Machine-learning estimates, not calculations

formula & functional & remark & work of separation [J/m^2] \\
\hline
FePt(101) with a NbAu2(11-20) overlayer & ML-r2SCAN+rVV10 & - & 3.74 \\
YB12(110) with a LaPd3(110) overlayer & ML-r2SCAN+rVV10 & - & 3.34 \\
Ag(001) bonded to Y-terminated YB2(0001) (aluminium diboride structure) & ML-r2SCAN+rVV10 & this method has passed no lab check, and failed one on pairs that react & 2.44 \\
PdCu3(100) with a Mo(111) overlayer & ML-r2SCAN+rVV10 & - & 3.75 \\
Fm-3m Mg2Sn(111) on R-3 SbI3(0001) & ML-r2SCAN+rVV10 & - & 0.38 \\
Pm-3m TiTc(100) on I4/mmm La2BiO2(103) & ML-r2SCAN+rVV10 & - & 2.09 \\
LaSF(101) with a Sc5Ge3(10-10) overlayer & ML-r2SCAN+rVV10 & this method failed a lab check: work of separation & 1.77 \\
TmNiSb(110) with a SrCl2(111) overlayer & ML-r2SCAN+rVV10 & - & 0.65 \\